| Formula | Symmetry | Functional | Result |
|---|---|---|---|
| Ga3AlS | Pm-3m | ML-r²SCAN+rVV10 | free-carrier plasma frequency 5.8 eV |
| Ba$_8$Zn$_3$Cu$_3$Ag$_2$ | Pmm2 | ML-DFT-r2SCAN | free-carrier plasma frequency 2.3 eV |
| Y$_2$Er$_3$Co$_3$Ni$_2$Pd$_{10}$ | Pnma | ML-DFT-r2SCAN | free-carrier plasma frequency 2.5 eV |
| Y$_6$Sb$_2$PTe$_3$ | F$\bar{4}$3m | ML-r²SCAN+rVV10 | free-carrier plasma frequency 3.1 eV |
| La$_4$Ge$_2$Pd$_3$Rh$_9$ | P$\bar{3}$1m | ML-DFT-r2SCAN | free-carrier plasma frequency 2.9 eV |
| PdPt$_3$Te$_8$ | Cmc2$_1$ | ML-r²SCAN+rVV10 | free-carrier plasma frequency 2.6 eV |
| Sc$_2$Hf$_4$Ta$_2$C$_7$ | P$\bar{3}$m1 | ML-DFT-r2SCAN | free-carrier plasma frequency 3.1 eV |
| Ca$_2$NiFe$_4$P$_3$ | P$\bar{4}$m2 | ML-DFT-r2SCAN | free-carrier plasma frequency 1.8 eV |
| ScV$_4$CdIn$_2$Pt$_{18}$ | I4/mmm | ML-DFT-r2SCAN | free-carrier plasma frequency 2.9 eV |
| Sc21SnSb3P3 | I4mm | ML-r²SCAN, from the Fermi surface | ⟨ħω_p⟩ 1.6 eV |
| Sr$_6$Sb$_2$As$_3$Te | C2/m | ML-r²SCAN+rVV10 | free-carrier plasma frequency 1.8 eV |
| Zn$_3$Fe$_2$Ir$_{10}$Rh$_{20}$W | Pm | ML-DFT-r2SCAN | free-carrier plasma frequency 2.9 eV |
| Y$_4$Zn$_4$B$_3$N$_3$ | R$\bar{3}$m | ML-r²SCAN+rVV10 | free-carrier plasma frequency 3.5 eV |
| V$_2$RhSi | Immm | ML-DFT-r2SCAN | free-carrier plasma frequency 4.2 eV |
| K$_2$Tb$_7$Cd$_{17}$Ge$_7$Pt$_{14}$ | I4/mmm | ML-DFT-r2SCAN | free-carrier plasma frequency 3.2 eV |
| Sc$_5$Te | Cm | ML-DFT-r2SCAN | free-carrier plasma frequency 1.5 eV |
| V$_2$RhAl$_2$ | I4/mmm | ML-DFT-r2SCAN | free-carrier plasma frequency 3.3 eV |
| YBiSe$_2$ | R$\bar{3}$m | ML-r²SCAN+rVV10 | free-carrier plasma frequency 3.8 eV |
| BaCa$_4$Ag$_2$ | P2$_1$/m | ML-DFT-r2SCAN | free-carrier plasma frequency 2.4 eV |
| MnVWTe$_6$ | R$\bar{3}$ | ML-DFT-r2SCAN | free-carrier plasma frequency 1.6 eV |
| Y$_3$CBi | Pm$\bar{3}$m | ML-DFT-r2SCAN | free-carrier plasma frequency 4.3 eV |
| Mn$_9$Sn$_6$Te$_2$Se$_4$ | R$\bar{3}$m | ML-DFT-r2SCAN | free-carrier plasma frequency 2.7 eV |
| YMnGa | C222 | ML-DFT-r2SCAN | free-carrier plasma frequency 1.8 eV |
| MgRhAs | P4/nmm | ML-DFT-r2SCAN | free-carrier plasma frequency 3.6 eV |